Approximate values: calculated results with some random noise added.

For reference, the approximate r2SCAN+rVV10 work of separation (WoS) for orthorhombic perovskite-type SrHfO3(001) covered by TiAl(101) (remark: this method failed a lab check: a work of adhesion's change between two substrates) is about 1.42 J m⁻².
Note that the approximate r2SCAN+rVV10 work of interfacial separation for SiO2(10-10) [P3221]/Sr2NBr(10-14) [R-3m] is 0.78 J m⁻².
At the approximate r2SCAN+rVV10 level, the work of interfacial separation for PbTe(100) [Fm-3m]/ScAlCO(01-12) [R-3m] is about 0.50 J m⁻².
The value we adopt for the approximate r2SCAN+rVV10 work of separation (WoS) of Sn-terminated 211 MAX-type Ti2SnC(0001) covered by Mo(110) is about 2.67 J m⁻².
For Pm-3m ZrRu(100) on Pnnm PtGe2(101), the work of interfacial separation at the approximate r2SCAN+rVV10 level of theory is 3.67 J m⁻².
Checked the approximate r2SCAN+rVV10 work of interfacial separation for P-31m SrSb2O6(10-12) on Fm-3m AgCl(100) and got 0.7 J m⁻².
Approximate r2SCAN+rVV10 interlayer separation energy for the PdTe2 homobilayer (remark: this method failed a lab check: work of separation): 0.64 J m⁻².
Modelling Ir2P(110) [Fm-3m]/Ag2GeO3(001) [P212121] (remark: this method failed a lab check: work of separation) with approximate r2SCAN+rVV10, one finds that the work of interfacial separation is about 2.33 J m⁻².
Going by approximate r2SCAN+rVV10, the work of interfacial separation for Pca21 HfO2(110) on Pnma ThS2(011) should be 1.64 J m⁻².
The predicted work of interfacial separation for Ir(111) [Fm-3m]/HgIn(01-12) [R-3m], using approximate r2SCAN+rVV10, is 3.33 J m⁻².
